Neural-network predictions for real and hypothetical materials

Calculations on BaHf0.5Ti0.5O3/Ba0.5Sr0.5Zr0.5Sn0.5O3 grown on SrHf0.5Ti0.5O3(001) with an ML model of a dielectric-dependent hybrid + spin-orbit coupling (remark: this method failed a lab check) yield a conduction band offset of Ba0.5Sr0.5Zr0.5Sn0.5O3 with respect to BaHf0.5Ti0.5O3 of 2.07 eV. Calculations on PbHf0.25Ti0.75O3/La0.5Y0.5ScO3 grown on PbTiO3(001) with an ML model of a dielectric-dependent hybrid + spin-orbit coupling (remark: this method failed a lab check) yield a conduction band offset of La0.5Y0.5ScO3 with respect to PbHf0.25Ti0.75O3 of 2.89 eV. With an ML model of a dielectric-dependent hybrid + spin-orbit coupling, we obtain for KTaO3/Sr0.5Pb0.5Zr0.5Sn0.5O3 grown on SrTiO3(001) (remark: this method failed a lab check) a conduction band offset of Sr0.5Pb0.5Zr0.5Sn0.5O3 with respect to KTaO3 of 1.30 eV. Calculations on La0.5Bi0.5Al0.75Sc0.25O3/KNb0.25Sb0.75O3 on PbTiO3(001) with an ML model of a dielectric-dependent hybrid + spin-orbit coupling (remark: this method failed a lab check) yield a conduction band offset of KNb0.25Sb0.75O3 with respect to La0.5Bi0.5Al0.75Sc0.25O3 of -1.92 eV. Calculations on PbZr0.25Ti0.75O3/KNb0.5Sb0.5O3 grown on La0.5Bi0.5ScO3(001) with an ML model of a dielectric-dependent hybrid + spin-orbit coupling (remark: this method failed a lab check) yield a conduction band offset of KNb0.5Sb0.5O3 with respect to PbZr0.25Ti0.75O3 of 0.63 eV. Calculations on β-In0.25Ga1.75O3/β-Al0.25In0.25Ga1.5O3 on β-Al0.5Ga1.5O3(001) with an ML model of a dielectric-dependent hybrid + spin-orbit coupling (remark: this method failed a lab check) yield a conduction band offset of β-Al0.25In0.25Ga1.5O3 with respect to β-In0.25Ga1.75O3 of 0.18 eV. With an ML model of a dielectric-dependent hybrid + spin-orbit coupling, we obtain for β-Al0.25In0.25Ga1.5O3/β-(Al0.625Ga0.375)2O3 grown on β-Al0.5In0.25Ga1.25O3(001) (remark: this method failed a lab check) a conduction band offset of β-Al1.25Ga0.75O3 with respect to β-Al0.25In0.25Ga1.5O3 of 1.04 eV. Calculations on PbSn0.5Ti0.5O3/LaScO3 grown on KTaO3(001) with an ML model of a dielectric-dependent hybrid + spin-orbit coupling (remark: this method failed a lab check) yield a conduction band offset of LaScO3 with respect to PbSn0.5Ti0.5O3 of 2.28 eV.